Q: What does ML-r2SCAN, over all directions give for Hf2GeSe4S2 [P21/c]?
A: The CBM effective mass is 0.55 m_e.

Q: What does ML-r²SCAN give for Hf3InC [P6/mmm, No. 191]?
A: The ΔEf is -0.63 eV/atom.

Task: estimate the ML-r²SCAN result for CaAgP [Pnma, No. 62].
Answer: electronic contribution to the dielectric constant from r2SCAN 12.2

Task: estimate the ML-r²SCAN result for AcBe9Si12Ge3N19 [I41/a, No. 88].
Answer: estimated band gap 2.00 eV